Approximate values: calculated results with some random noise added.

If you need the binding energy of the solute-vacancy pair (positive when bound) for diffusion of the Zn_Al-V_Al complex in Al (aluminum), approximate r2SCAN gives about 0.11 eV.
Within approximate r2SCAN, the binding energy of the solute-vacancy pair (positive when bound) for diffusion of the W_Ru-V_Ru complex in Ru (ruthenium metal) comes to 0.06 eV.
Estimated binding energy of the solute-vacancy pair (positive when bound) for Zr migration by the vacancy mechanism in Cu (Fm-3m, fcc, on Cu's site, paired with a vacancy of Cu) (approximate r2SCAN): 0.2 eV.
Approximate r2SCAN | diffusion of the Mg_Rh-V_Rh complex in Rh (metallic rhodium) | binding energy of the solute-vacancy pair (positive when bound) | about 0.02 eV
Here the binding energy of the solute-vacancy pair (positive when bound) for diffusion of the Cr_Mo-V_Mo complex in Mo (molybdenum) is given by approximate r2SCAN as -0.02 eV.
The approximate r2SCAN result for the binding energy of the solute-vacancy pair (positive when bound) of Ti migration by the vacancy mechanism in Nb (Im-3m, bcc, on Nb's site, paired with a vacancy of Nb) is 0.15 eV.
Approximate r2SCAN binding energy of the solute-vacancy pair (positive when bound) for Nb migration by the vacancy mechanism in Ni (Fm-3m, fcc, on Ni's site, paired with a vacancy of Ni): 0.15 eV.
Next is Zn migration by the vacancy mechanism in Mo (Im-3m, bcc, on Mo's site, paired with a vacancy of Mo), where approximate r2SCAN puts the binding energy of the solute-vacancy pair (positive when bound) at about 0.26 eV.
The table lists the approximate r2SCAN binding energy of the solute-vacancy pair (positive when bound) for Pt migration by the vacancy mechanism in Ag (Fm-3m, fcc, on Ag's site, paired with a vacancy of Ag) as about 0.01 eV.
The approximate r2SCAN data give the binding energy of the solute-vacancy pair (positive when bound) for diffusion of the Zr_Ru-V_Ru complex in Ru (ruthenium metal) as 0.46 eV.
Result for diffusion of the Pt_Ir-V_Ir complex in Ir (iridium), approximate r2SCAN level, binding energy of the solute-vacancy pair (positive when bound): 0.15 eV.
At the approximate r2SCAN level, the binding energy of the solute-vacancy pair (positive when bound) for Mo migration by the vacancy mechanism in Cu (Fm-3m, fcc, on Cu's site, paired with a vacancy of Cu) is -0.03 eV.
